Estimated by a model fitted to DFT

HfO2 (space group Pca21), lithium–lithium defect pair (Li_Hf–Li_i) | estimated HSE06 | E_bind (neutral pair from neutral constituents, energy released on pairing) 5.55 eV
bixbyite In2O3, arsenic–molybdenum defect pair (As_O–Mo_In) | ML-HSE06 | E_bind (Fermi level at the host's own trapped hole's level, energy released on pairing) -3.62 eV
zinc-blende GaAs, nitrogen–phosphorus defect pair (N_As–P_As) | ML-predicted HSE06 | E_bind (Fermi level at the conduction band minimum, energy released on pairing) -0.02 eV
InGaZnO4 (space group P2/m), beryllium–silicon defect pair (Be_In–Si_O), ordered alloy phase | surrogate HSE06 | E_bind ((Be_In-Si_O)⁵⁺ from Be_In¹⁻ + Si_O⁶⁺, energy released on pairing) 4.21 eV
2H-WS2 (space group P63/mmc), aluminum–titanium defect pair (Al_W–Ti_W) | ML-estimated HSE06 | E_bind ((Al_W-Ti_W)²⁻ from Al_W¹⁻ + Ti_W¹⁻, energy released on pairing) -0.18 eV
rutile GeO2, carbon–iron defect pair (C_O–Fe_Ge) | ML-HSE06 | E_bind ((C_O-Fe_Ge)³⁺ from C_O⁴⁺ + Fe_Ge¹⁻, energy released on pairing) 2.56 eV
c-Si, defect pair of chlorine at an interstitial site and vanadium at an interstitial site | surrogate HSE06 | E_bind (Fermi level at the valence band maximum, energy released on pairing) 0.1 eV
wurtzite AlN (space group P63mc), Na on Al's site next to Zn on Al's site | ML-estimated HSE06 | E_bind ((Na_Al-Zn_Al)³⁻ from Na_Al²⁻ + Zn_Al¹⁻, energy released on pairing) -1.09 eV